{"compound": "V3Sb(110) on a PtS2(0001) substrate", "method": "ML-r²SCAN+rVV10 with HSE06 band edges", "remark": "this method failed a lab check", "n-type barrier height [eV]": 0.78}